ML estimates for known or invented materials (not first-principles results):

Crystal; Space group; System; Theory; Remark; Result
trigonal Mg₇HgSe₈; P3̄m1; Mg vacancy (v_Mg) diffusion, ion charge: 2, path: the easiest; ML-HSE06 on a learned potential's paths; -; diffusion barrier 0.84 eV
orthorhombic MoCs₂C₂O₄S₅; Pna2₁; -; ML-r²SCAN; -; optical dielectric constant 3.31
Fe; P63/mmc; dilute Zr solute; ML-r²SCAN; -; enthalpy of dissolution of the solute from its elemental form 0.46 eV
cubic W₂SnO₈; P2₁3; -; ML-r²SCANh; without LO-TO splitting; highest optical phonon frequency at Γ 1080 cm^-1
orthorhombic lead aluminate; Pnma; -; ML-HSE06, on the structure from B3LYP; -; optical dielectric constant ε∞ calculated with HSE06 4.51
orthorhombic Hf₁₆Si₇GeC₈; Cmm2; -; ML-GGA-PBEsol; -; B0 177 GPa
(011̄2)-oriented rhombohedral Au₂NiO₂ surface; R3̄m; -; ML-r²SCAN; -; surface energy per unit area 0.77 J m-2
LaPd₃ (100) on Bi₂TeO₆ (010); -; -; ML-r²SCAN+rVV10; this method failed a lab check; work of separation W_sep 2.62 J m-2
Pd (111)/Li₃PO₄ (010); -; -; ML-r²SCAN+rVV10; this method failed a lab check; work of separation W_sep 0.74 J m-2
monoclinic NbCoO₄; P2/c; N_O defect; ML-HSE; further charges may be stable; donor level (+1/0) above Ev 1.22 eV
In2Ga3Ag9; C222; -; ML-r²SCAN; -; ΔHf 0.02 eV per atom
(001)-oriented tetragonal magnesium boron nitride surface; P4/mmm; -; ML-RPBE; -; ΔE_COOH* (RPBE) -0.42 eV